Crystal; Symmetry; Theory; Remark; Maximum zone-center phonon frequency (no LO-TO splitting) [1/cm]
tetragonal Cr3W2O15; I-4; ML-r²SCAN; without LO-TO splitting; 1109
tetragonal CaAl2SiS6; P4/ncc; ML-r2SCAN+rVV10; without LO-TO splitting; 607
rhombohedral YFeO3; R3m; ML-PBEsol+U; without LO-TO splitting; 645
monoclinic Al4Si6Te9Se6; C2/c; ML-r2SCAN+rVV10; without LO-TO splitting; 553
ZrTaTiMoO8; C2; ML-PBEsol+U; without LO-TO splitting; 791
orthorhombic HfCoN2; Amm2; ML-r²SCAN; without LO-TO splitting; 720
CeCrS3; Pnma; ML-r2SCAN+U; without LO-TO splitting; 364
monoclinic BaZr4Te5As3N; C2/m; ML-r2SCAN+rVV10; without LO-TO splitting; 580
monoclinic Gd4Ti3O12; Cc; ML-r²SCAN; without LO-TO splitting; 785
KSc5Se8; C2/m; ML-r2SCAN+rVV10; without LO-TO splitting; 309
LaZr2F11; Ibam; ML-r²SCAN; without LO-TO splitting; 645
hexagonal Zr2PtP2; P63/mmc; ML-r²SCAN; without LO-TO splitting; 387
monoclinic ZrW2O8; C2/m; ML-r2SCAN+rVV10; without LO-TO splitting; 1016
triclinic Rb4Mg13Cu4S4O32; P-1; ML-r²SCAN; without LO-TO splitting; 1088
Ba4ZrAs4; P42/nmc; ML-r2SCAN+rVV10; without LO-TO splitting; 263
monoclinic Y2AuZnHf2Ag2; Cm; ML-r²SCAN; without LO-TO splitting; 187
monoclinic CuCrF5; C2/c; ML-r²SCAN; without LO-TO splitting; 634
monoclinic Na4Mg2SO9; C2/m; ML-r²SCAN; without LO-TO splitting; 997
rhombohedral ZnCu4O8; R-3m; ML-r2SCAN+U; without LO-TO splitting; 685
trigonal Cd2TeS; P3m1; ML-r2SCAN+rVV10; without LO-TO splitting; 258
tetragonal Sm4Br3ClO4; I4/mmm; ML-r2SCAN+rVV10; without LO-TO splitting; 555
BaAuBi3; Pmn21; ML-r²SCAN; without LO-TO splitting; 131
ZnGa2SiO6; P1; ML-r²SCAN; without LO-TO splitting; 887
triclinic BaSrUCuO6; P-1; ML-r2SCAN+U; without LO-TO splitting; 744